Surrogate-model predictions

Compound; Symmetry; System; Theory; Result
monoclinic HfO2; -; 1NN complex of one W atom in place of a host Hf atom with interstitial Co; surrogate HSE06; energy gain upon W_Hf(0) + Co_i(+1) → W_Hf–Co_i(+1) 0.35 eV
bixbyite In2O3; Ia-3; Be replacing an In atom paired with an O vacancy; estimated HSE06; charge-neutral pair binding energy 3.12 eV
α-quartz SiO2; -; complex of a vacant Si site and interstitial H; ML-HSE06; binding energy (positive if they attract) (between neutral defects) 4.84 eV
monoclinic ZrO2; P21/c; nearest-neighbour pair of a single Ba atom replacing Zr and substitutional I on the O site; ML-predicted HSE06; stabilization energy of the pair in Ba_Zr(-2) + I_O(+1) → Ba_Zr–I_O(-1) 1.2 eV
silicon; -; P on the Si site next to interstitial Mn; surrogate HSE06; binding energy with the Fermi level at the valence band's top -0.72 eV
Ge-I; -; complex of Zn in place of one Ge atom and Zn substituting for Ge; ML-predicted HSE06; binding energy at E_F = mid-gap -1.01 eV
hexagonal BN; -; nearest-neighbour configuration of O substituting for N and the Mn interstitial; surrogate HSE06; binding energy of the complex formed via O_N(0) + Mn_i(0) → O_N–Mn_i(0) 1.69 eV
4H-SiC; -; oxygen atom occupying a carbon site next to a scandium atom occupying a silicon site; surrogate HSE06; binding energy (positive if they attract) (O_C(0) + Sc_Si(-1) → O_C–Sc_Si(-1)) 1.57 eV
α-Al2O3; -; Ag_Al-P_O complex; ML-predicted HSE06; binding energy (positive if they attract) (Ag_Al(-1) + P_O(+2) → Ag_Al–P_O(+1)) 3.86 eV
HfZrO4; Pc; single Si atom replacing Hf and the Re-on-Zr substitution on neighbouring sites, an ordered alloy; ML-HSE06; charge-neutral pair binding energy 0.15 eV
zinc-blende GaAs; F-43m; Cd on the Ga site next to Zr on the Ga site; ML-predicted HSE06; E_B (neutral) 1.66 eV
wurtzite GaN; -; Hf on Ga's site next to Sn on Ga's site; estimated HSE06; binding energy (positive if they attract) (Hf_Ga(+1) + Sn_Ga(+1) → Hf_Ga–Sn_Ga(+2)) -0.45 eV
beta-Si3N4; P63/m; O on N's site next to interstitial C; estimated HSE06; binding energy (positive if they attract) (Fermi level at mid-gap) 1.85 eV
wurtzite BeO; P63mc; first-neighbour pair formed by the C-on-Be substitution and the Fe interstitial; ML-estimated HSE06; binding energy (positive if they attract) (Fermi level at the valence band's top) -2.76 eV
crystalline InGaZnO4, with Ga and Zn ordered in rows; -; nearest-neighbor pair of zirconium on the zinc site and magnesium on the gallium site; estimated HSE06; neutral-state association energy 3.34 eV
wurtzite AlN; -; As-on-N substitution with a single Be interstitial as its nearest neighbour; ML-HSE06; binding energy with the Fermi level at mid-gap 0.39 eV
2H-WS2; -; one W atom in an interstitial position next to Ti on the W sublattice; ML-HSE06; binding energy (Fermi level at the valence band's top) 1.83 eV
hexagonal La2O3; P-3m1; 1NN complex of Ga at a site normally held by O with Zr on the La sublattice; ML-estimated HSE06; charge-conserving binding energy for Ga_O(+1) + Zr_La(+1) → Ga_O–Zr_La(+2) 1.01 eV
In0.5Ga0.5As, with In and Ga in alternate (001) planes (the real alloy is mostly random); -; substitutional Ca on the Ga site directly beside the N_i defect; ML-estimated HSE06; binding energy (attraction positive) for Ca_Ga(-1) + N_i(+1) → Ca_Ga–N_i(0) 0.68 eV
fluorite CaF2; -; hafnium on the calcium site paired with tin at a calcium site; estimated HSE06; binding energy (positive if they attract) (Hf_Ca(+2) + Sn_Ca(0) → Hf_Ca–Sn_Ca(+2)) 0.4 eV
wurtzite ZnO; P63mc; nearest-neighbour configuration of the Co interstitial and the Ti_Zn substitutional defect; ML-HSE06; association energy for Ti_Zn(+2) + Co_i(+1) → Ti_Zn–Co_i(+3) -1.12 eV